Surrogate-model predictions

- Sc2O3, Ca_Sc with a neighbouring V_Sc carrying total charge -4, bixbyite: ML-r2SCAN energy barrier for diffusion (excluding formation) 2.54 eV
- HfO2 (space group Pca21), Ag migration by the interstitial mechanism, polar orthorhombic, charge +2: surrogate r2SCAN rate-limiting migration barrier 1.69 eV
- wurtzite GaN, Hf_Ga substitutional defect and substitutional Se on the N site on neighbouring sites: surrogate HSE06 complex binding energy, Hf_Ga(+1) + Se_N(+1) → Hf_Ga–Se_N(+2) -0.72 eV
- rhombohedral LaAlO3, complex of niobium in place of one aluminum atom and a strontium atom occupying a lanthanum site: ML-predicted HSE06 binding energy (positive if they attract) (Nb_Al(+1) + Sr_La(-1) → Nb_Al–Sr_La(0)) 0.25 eV
- hafnon (HfSiO4), In on Hf's site next to interstitial N: surrogate HSE06 binding energy associated with In_Hf(-1) + N_i(+1) → In_Hf–N_i(0) 0.79 eV
- InGaZnO4 (space group P2/m), La_Ga-P_Ga pair, an ordered alloy: ML-HSE06 binding energy at E_F = the conduction band's bottom 0.41 eV
- c-In2O3, nearest-neighbour pair of the Cu interstitial and Ca substituting for In: surrogate HSE06 energy gain upon Ca_In(0) + Cu_i(+2) → Ca_In–Cu_i(+2) 1.25 eV
- wurtzite ZnO, C at a Zn site paired with a Li interstitial: estimated HSE06 fixed-charge binding energy for C_Zn(+2) + Li_i(+1) → C_Zn–Li_i(+3) -0.29 eV